We used a machine-learned model to estimate what the named method would give for every value below; these are not calculations or measurements. Some random noise has been added.

Note that the ML-predicted HSE06 pair binding energy (> 0 is attractive) for neutral pair from neutral constituents for O-site N next to O-site Bi in rutile SnO2 is about 1.67 eV.
This section concerns a vacancy of N next to Sb on N's site in beta-Si3N4 (P63/m), whose binding energy (positive if they attract) (between neutral defects) in ML-predicted HSE06 is about 1.3 eV.
With the ML-predicted HSE06 functional, the binding energy (neutral defects, positive if bound) for a zirconium–ruthenium defect pair (Zr(Cd)–Ru(i)) in CdTe works out to about 2.5 eV.
Q: What is the ML-predicted HSE06 association energy (isolated defects minus complex) for neutral defects for the (H<sub>i</sub>–Li<sub>W</sub>) defect complex in 2H-WS<sub>2</sub>? A: 1.9 eV.
The ML-predicted HSE06 number for the pair binding energy (neutral pair from neutral constituents, positive = bound) of a nearest-neighbor O_{C}–N_{C} pair in 3C-silicon carbide is about 0.9 eV.
Based on ML-predicted HSE06, the E_bind (energy released on pairing) for neutral defects for a vacancy of O next to Ca on Ge's site in alpha-quartz GeO2 (P3121) is estimated at 5.3 eV.
According to ML-predicted HSE06, the association energy (neutral pair from neutral constituents, energy cost of separating the pair) for a substitutional Sr impurity at the Y site adjacent to an Ag interstitial defect (Sr_Y–Agᵢ) in cubic Y₂O₃ (Ia-3, cubic) equals 4.7 eV.
For a pair made of an antimony dopant on a germanium site and a bismuth dopant on a germanium site in α-quartz germanium oxide (P3121), we find the ML-predicted HSE06 association energy (neutral pair from neutral constituents, positive if bound) to be 1.5 eV.
Estimated binding energy (positive if they attract) (between neutral defects) for the Sc–B complex (Sc_i–B_i) in hexagonal boron nitride (ML-predicted HSE06): about 3.1 eV.
Question: For Re on In's site next to interstitial W in InGaZnO4 (P2/m, an ordered alloy), what is the complex binding energy for neutral defects (positive = bound) in ML-predicted HSE06? Answer: 2.65 eV.
If ML-predicted HSE06 is used for Nb on Al's site next to interstitial F in α-Al2O3 (R-3c), the resulting binding energy (positive if they attract) (between neutral defects) is about 7.1 eV.
Applied to the fluorine–hydrogen complex (FO–HO) in m-hafnium dioxide, ML-predicted HSE06 gives the complex binding energy for neutral pair from neutral constituents (positive = bound) as about 2.5 eV.
